formula & symmetry & case & functional & remark & result \\
\hline
Pd3Ca2 & Cmce & - & ML-r2SCAN & - & B_0 78 GPa \\
LiZn3Ca & P21/m & (102) surface & ML-r2SCAN & - & E_surf 0.81 J m-2 \\
La2SiO5(−101)/Pt(001) interface & - & - & ML-r2SCAN+rVV10 & this method failed a lab check & interfacial cleavage energy 1.25 J m-2 \\
KSnGe3Pb9O17 & P21/c & - & ML-r2SCAN+rVV10 & - & ΔH_f -1.54 eV per atom \\
TcZnO3 & P63 & - & ML-r2SCAN & - & predicted bandgap energy 1.63 eV \\
Si0.45Mg0.42Sr0.13O1.28N0.11 glass & - & - & ML-r2SCAN & a learned potential made the glass & predicted E_gap (incl. tail states) 3.64 eV \\
Fr3Rb2NpO6 & C2/m & - & ML-HSE06 & - & predicted bandgap energy 3.08 eV \\
Ga3NbB2 & P3m1 & - & ML-r2SCAN, quasi-harmonic to first order & - & mean linear thermal expansion coefficient at 300 K from r2SCAN 10.8 ppm/°C \\
In0.0625Ga0.9375N/AlN on GaN(10−10) & - & - & ML-HSE06 + spin-orbit coupling & this method failed a lab check & conduction band discontinuity ΔE_c (positive if higher in AlN) 1.34 eV \\
Sr12TeSe2S9 & Pm & - & ML-r2SCAN and r2SCAN+rVV10 & - & ε_∞ 4.54 \\
Ga26NbTi9KO5 & I4mm & - & ML-r2SCAN & - & predicted bandgap energy 0.00 eV \\
Hg0.375Zn0.375Cd0.25S0.125Se0.5625Te0.3125–AlxGa1−xSb (x = 0.0625) heterointerface on GaSb(110) & - & - & ML-HSE06 + spin-orbit coupling & this method failed a lab check & conduction band discontinuity ΔE_c (positive if higher in Al0.0625Ga0.9375Sb) 0.80 eV \\
AuHgSi2 & I-4m2 & - & ML-r2SCAN+rVV10 & - & shear modulus of elasticity 21.4 GPa \\
Fe(110) contact to 1L-MoSi2N4 & - & - & ML-r2SCAN+rVV10 & - & work per unit area to rigidly separate the interface 0.44 J m-2 \\
film of cubic IrP3(100) on c-BN(110) & - & - & ML-r2SCAN+rVV10 & this method failed a lab check & work of separation (WoS) 0.77 J m-2 \\
ZnPd4Mg2La & R-3m & - & ML-r2SCAN & - & predicted bandgap energy 0.00 eV \\
Nb2Ti2C3 & C2/m & - & ML-r2SCAN & - & ΔH_f -0.84 eV per atom \\
GaAs1−xSbx (x = 0.1875)–Al0.4375Ga0.5625As0.25P0.75 heterointerface on In0.125Al0.875As(001) & - & - & ML-HSE06 + spin-orbit coupling & this method failed a lab check & valence band discontinuity ΔE_v (positive if higher in GaAs0.8125Sb0.1875) 0.63 eV \\
Pm-3m ScPt3(100) on P21/c Co2Al9(101), fit 2 & - & - & ML-r2SCAN+rVV10 & this method failed a lab check & work of separation (WoS) 4.88 J m-2 \\
Ac2BN3 & C2/c & - & ML-r2SCAN+rVV10 & - & predicted bandgap energy 1.88 eV \\
Sc5Ni12Ge6B12 & F-43m & - & ML-r2SCAN & - & shear modulus of elasticity 108 GPa \\
N-terminated Ta2N(0001)/Ti(0001) interface & - & - & ML-r2SCAN+rVV10 & this method failed a lab check & interfacial cleavage energy 5.76 J m-2 \\
Sn2Cs2O6 & P63mc & - & ML-r2SCAN & - & electron band mass 2.28 mₑ \\
VTiSc2O6 & R3 & - & ML-r2SCAN+U & - & electron band mass 8.5 mₑ \\